Estimates, from a fitted model

The ML-estimated electron work function exhibited by Sn7Ni3 is 4.7 eV.